According to ML-DFT (r2SCAN), VMgAsO6 (Fmm2, no. 42) has a r2SCAN gap without the coupling of 2.00 eV. At the ML-DFT (r2SCAN) level, Ca12H11NO6 (P-1, no. 2) shows a r2SCAN gap without the coupling of 2.72 eV. According to ML-DFT (r2SCAN), LaGaTe3 (C2/m) has a r2SCAN gap without the coupling of 0.66 eV. At the ML-DFT (r2SCAN) level, H3BS3 (P32) shows a r2SCAN gap without the coupling of 3.46 eV. According to ML-DFT (r2SCAN), TlInNa2Cl6 (R3, no. 146) has a r2SCAN gap without the coupling of 3.66 eV. At the ML-DFT (r2SCAN) level, C14H19FO4Zn (P21, no. 4) shows a r2SCAN gap without the coupling of 3.91 eV. At the ML-DFT (r2SCAN) level, In5BiSe8 (C2, no. 5) shows a r2SCAN gap without the coupling of 0.84 eV. According to ML-DFT (r2SCAN), C8H16As2O8Te2 (P2/c, no. 13) has a r2SCAN gap without the coupling of 3.12 eV. According to ML-DFT (r2SCAN), ThCaRb2Te4 (P2/m, no. 10) has a r2SCAN gap without the coupling of 1.64 eV. According to ML-DFT (r2SCAN), ZrCs2Cl5F (I4mm, no. 107) has a r2SCAN gap without the coupling of 3.97 eV. According to ML-DFT (r2SCAN), InAg3F6 (P4/nmm, no. 129) has a r2SCAN gap without the coupling of 1.12 eV. At the ML-DFT (r2SCAN) level, CuPbF4 (P4/mmm, no. 123) shows a r2SCAN gap without the coupling of 1.59 eV.